Estimates for ideal, clean interfaces

Calculations on Ti$_{3}$AlC(111) [Pm-3m] grown on YCu$_{5}$(0001) [P6/mmm] with ML-predicted r2SCAN+rVV10 yield a work of separation (WoS) of 4.07 J/m2. Calculations on Cmcm ZrSi(001) on F-43m InAs(110) with ML-predicted r2SCAN+rVV10 (remark: this method failed a lab check: work of separation) yield a work of separation (WoS) of 1.43 J/m2. Calculations on Ti$_{2}$O(10-10) [P-3m1] grown on RbO(011) [Immm] with ML-predicted r2SCAN+rVV10 (remark: this method failed a lab check: work of separation) yield a work of separation (WoS) of 0.54 J/m2. With ML-predicted r2SCAN+rVV10, we obtain for P63/mmc TiSe(10-10) on Fm-3m Li3Sb(110) (remark: this method failed a lab check: work of separation) a work of separation (WoS) of 1.08 J/m2. Calculations on Cmcm YSi(010) on P63/mmc YSF(0001) with ML-predicted r2SCAN+rVV10 (remark: this method failed a lab check: work of separation) yield a work of separation (WoS) of 1.12 J/m2. With ML-predicted r2SCAN+rVV10, we obtain for Bi$_{2}$Ir$_{2}$O$_{7}$(100) [Fd-3m] grown on HfO$_{2}$(100) [Pca2$_{1}$] (remark: this method failed a lab check: work of separation) a work of separation (WoS) of 1.43 J/m2. With ML-predicted r2SCAN+rVV10, we obtain for Pd$_{4}$S(100) [P-42$_{1}$c] grown on CrO$_{2}$(100) [P4$_{2}$/mnm] a work of separation (WoS) of 1.55 J/m2. With ML-predicted r2SCAN+rVV10, we obtain for In(001) [I4/mmm] grown on PtAs$_{2}$(110) [Pa-3] (remark: this method failed a lab check: work of separation) a work of separation (WoS) of 1.82 J/m2. With ML-predicted r2SCAN+rVV10, we obtain for V(110) bonded to Mo-ended Mo$_{3}$Si(001) (remark: this method has passed no lab check, and failed one on pairs that react) an interfacial cleavage energy of 5.16 J/m2. With ML-predicted r2SCAN+rVV10, we obtain for Cu$_{6}$Sn$_{5}$(001) [C2/c] grown on Rb$_{2}$PtS$_{2}$(001) [Immm] (remark: this method failed a lab check: work of separation) a work of separation (WoS) of 0.43 J/m2. With ML-predicted r2SCAN+rVV10, we obtain for R-3m KNdS2(0001) on Ibam Ba2ZnSb2(010) a work of separation (WoS) of 0.33 J/m2. With ML-predicted r2SCAN+rVV10, we obtain for NiB(010) [Cmcm] grown on LaYO$_{3}$(001) [Pnma] (remark: this method failed a lab check: work of separation) a work of separation (WoS) of 1.37 J/m2. Calculations on TiSe$_{2}$(0001) [P-3m1] grown on CdS(10-10) [P6$_{3}$mc] with ML-predicted r2SCAN+rVV10 (remark: this method failed a lab check: work of separation) yield a work of separation (WoS) of 0.28 J/m2. Calculations on R-3m RbNdO2(0001) on P-3m1 MgO2H2(0001) with ML-predicted r2SCAN+rVV10 yield a work of separation (WoS) of 0.2 J/m2. Calculations on CuAu$_{3}$(100) [Pm-3m] grown on VP(10-10) [P6$_{3}$/mmc] with ML-predicted r2SCAN+rVV10 yield a work of separation (WoS) of 2.42 J/m2. With ML-predicted r2SCAN+rVV10, we obtain for WB$_{2}$(0001) [P6$_{3}$/mmc] grown on LiO(0001) [P6$_{3}$/mmc] (remark: this method failed a lab check: work of separation) a work of separation (WoS) of 6.69 J/m2. With ML-predicted r2SCAN+rVV10, we obtain for Ba$_{2}$OTe(001) [P4/nmm] grown on Cs$_{2}$SnCl$_{6}$(100) [Fm-3m] a work of separation (WoS) of 0.21 J/m2. Calculations on LaGa$_{2}$(0001) [P6/mmm] grown on NdCd(100) [Pm-3m] with ML-predicted r2SCAN+rVV10 yield a work of separation (WoS) of 2.51 J/m2. With ML-predicted r2SCAN+rVV10, we obtain for Fd-3m SrPd2(111) on Fm-3m Pd(111) a work of separation (WoS) of 2.66 J/m2. Calculations on HfSi(210) [Pnma] grown on RbCl(100) [Fm-3m] with ML-predicted r2SCAN+rVV10 (remark: this method failed a lab check: work of separation) yield a work of separation (WoS) of 0.38 J/m2. Calculations on Bi$_{2}$GeO$_{5}$(100) [Cmc2$_{1}$] grown on InN(10-10) [P6$_{3}$mc] with ML-predicted r2SCAN+rVV10 yield a work of separation (WoS) of 1.9 J/m2. With ML-predicted r2SCAN+rVV10, we obtain for Fm-3m SrS(100) on P-3m1 CaCd2P2(10-11) a work of separation (WoS) of 0.69 J/m2. With ML-predicted r2SCAN+rVV10, we obtain for TiIr$_{3}$(110) [Pm-3m] grown on K$_{2}$S(110) [Fm-3m] (remark: this method failed a lab check: work of separation) a work of separation (WoS) of 1.48 J/m2. With ML-predicted r2SCAN+rVV10, we obtain for Ti(10-10) [P6$_{3}$/mmc] grown on Bi$_{2}$MoO$_{6}$(120) [Pca2$_{1}$] (remark: this method failed a lab check: work of separation) a work of separation (WoS) of 4.14 J/m2.